Estimates for ideal, clean interfaces

P2/c InNbO₄ (010) covered by P2/c Lu₂WO₆ (101); ML-estimated r²SCAN+rVV10; work of separation W_sep 2.07 J/m²
I-42d AgAlSe₂ (110) covered by Fm-3m TbAs (100); ML-estimated r²SCAN+rVV10 (remark: this method failed a lab check: work of separation); work of separation W_sep 0.72 J/m²
P2₁3 OsSi (110) covered by P2₁/c Pt₅Se₄ (001); ML-estimated r²SCAN+rVV10 (remark: this method failed a lab check: work of separation); work of separation W_sep 2.19 J/m²
R-3m Ba₂PCl (0001) covered by P-6m2 MoP (0001); ML-estimated r²SCAN+rVV10 (remark: this method failed a lab check: work of separation); work of separation W_sep 0.83 J/m²
Im-3m Mo(110) on P4/mbm YB4(001); ML-estimated r²SCAN+rVV10; work of separation W_sep 3.64 J/m²
Cmcm SrSn(010) on Pna21 BeSiN2(010); ML-estimated r²SCAN+rVV10 (remark: this method failed a lab check: work of separation); work of separation W_sep 1.41 J/m²
Re (0001) coating on wolframite-structured InTaO₄ (010); ML-estimated r²SCAN+rVV10 (remark: this method failed a lab check: a work of adhesion's change between two substrates); work of separation W_sep 1.89 J/m²
Fm-3m ErAs (100) covered by P6₃/mmc Cd (10-10); ML-estimated r²SCAN+rVV10; work of separation W_sep 1.05 J/m²
P6/mmm YCo₅ (10-10) covered by P6₃/mmc Co (0001); ML-estimated r²SCAN+rVV10; work of separation W_sep 3.65 J/m²
Pm-3m SrTiO₃ (110) covered by Fm-3m Rb₂Se (111); ML-estimated r²SCAN+rVV10; work of separation W_sep 0.29 J/m²
P4/mmm CuAu (001) covered by Fm-3m ScS (100); ML-estimated r²SCAN+rVV10; work of separation W_sep 1.71 J/m²
Pm-3m YPd3(100) on I-43d Y2C3(100); ML-estimated r²SCAN+rVV10; work of separation W_sep 2.83 J/m²
Pbca ZnAs (100) covered by C2/c Cu₆Sn₅ (001); ML-estimated r²SCAN+rVV10 (remark: this method failed a lab check: work of separation); work of separation W_sep 1.17 J/m²
Fm-3m Pb (111) covered by P-6m2 WC (10-10); ML-estimated r²SCAN+rVV10; work of separation W_sep 1.97 J/m²
Fm-3m SnF₃ (100) covered by P6/mmm LaGa₂ (10-12); ML-estimated r²SCAN+rVV10 (remark: this method failed a lab check: work of separation); work of separation W_sep 3.05 J/m²
Pnma SrZnO2(001) on R-3m CuAlO2(11-20); ML-estimated r²SCAN+rVV10; work of separation W_sep 1.5 J/m²
Fd-3m YPt₂ (111) covered by Pm-3m HoRh (110); ML-estimated r²SCAN+rVV10; work of separation W_sep 3.23 J/m²
Cmcm ScGe₂ (010) covered by P6/mmm YCu₅ (10-10); ML-estimated r²SCAN+rVV10; work of separation W_sep 2.96 J/m²
R-3m LiCoO₂ (10-14) covered by I4/mcm Cr₅B₃ (101); ML-estimated r²SCAN+rVV10 (remark: this method failed a lab check: work of separation); work of separation W_sep 3.1 J/m²
Cmcm YGe₃ (010) covered by Fm-3m Au (100); ML-estimated r²SCAN+rVV10; work of separation W_sep 2.72 J/m²
Pm-3m MgAg(110) on Pm-3m YAg(111); ML-estimated r²SCAN+rVV10; work of separation W_sep 2.06 J/m²
Pm-3m CuAu₃ (100) covered by Fd-3m TiW (100) [bcc (100)]; ML-estimated r²SCAN+rVV10; work of separation W_sep 4 J/m²
Pca2₁ ZrO₂ (100) covered by I4/mcm Fe₂B (101); ML-estimated r²SCAN+rVV10 (remark: this method failed a lab check: work of separation); work of separation W_sep 1.49 J/m²
I4/mmm La₂O₂Te (103) covered by F-43m LiAlSi (110); ML-estimated r²SCAN+rVV10; work of separation W_sep 0.86 J/m²